Surrogate-model predictions

zinc-blende ZnS [F-43m], Al on Zn's site next to Fe on Zn's site | surrogate DFT-HSE06 | binding energy (neutral pair from neutral constituents, energy released on pairing): 0.59 eV
wurtzite BeO [P6₃mc, hexagonal], S atom occupying an O lattice site complexed with a missing Be atom | ML-predicted DFT-HSE06 | binding energy (S_O[0] + v_Be[0] ⇌ (S_O-v_Be)[0], energy released on pairing): 4.49 eV
zinc blende GaAs, Cu atom occupying a Ga lattice site complexed with F at an interstitial site | ML-predicted DFT-HSE06 | binding energy (neutral pair from neutral constituents, energy released on pairing): 0.73 eV
bixbyite In2O3 [Ia-3], N on O's site next to S on O's site | ML-estimated DFT-HSE06 (remark: shallow levels aren't counted) | transition level ε(5+/3+) measured down from the CBM: 2.14 eV
monoclinic ZrO2 [P21/c], Ag on Zr's site next to Sr on Zr's site | ML-DFT-HSE06 | binding energy (Ag_Zr[-] + Sr_Zr[2-] ⇌ (Ag_Zr-Sr_Zr)[3-], energy released on pairing): 0.52 eV
cubic BAs, Ge atom occupying a B lattice site complexed with N at an interstitial site | surrogate DFT-HSE06 | binding energy (Ge_B[+] + Nᵢ[-] ⇌ (Ge_B-Nᵢ)[0], energy released on pairing): 0.62 eV
wurtzite ZnO [P6₃mc, hexagonal], Ca atom occupying a Zn lattice site complexed with Cu at an interstitial site | surrogate DFT-HSE06 | binding energy (neutral pair from neutral constituents, energy released on pairing): 0.17 eV
β-Ga₂O₃, As atom occupying a Ga lattice site complexed with Be at an interstitial site | ML-predicted DFT-HSE06 | binding energy (neutral pair from neutral constituents, energy released on pairing): 0.86 eV